Formula  Space group  Case  Functional  Energy to exchange two nearby atoms [eV]
AlGeSe  R-3m  Al and Ge on each other's sites, charge: 0  ML-r2SCAN+rVV10  1.6
SrLu<sub>5</sub>  P6/mmm  Lu_Sr–Sr_Lu double antisite, charge: 0  ML-r²SCAN  0.8
InAl<sub>3</sub>SbAs<sub>3</sub>  R3m  In_Al–Al_In double antisite, charge: 0  ML-r2SCAN+rVV10  -0.2
Zr5Ge3  P63/mcm  Ge and Zr on each other's sites, charge: 0  ML-r²SCAN  4.9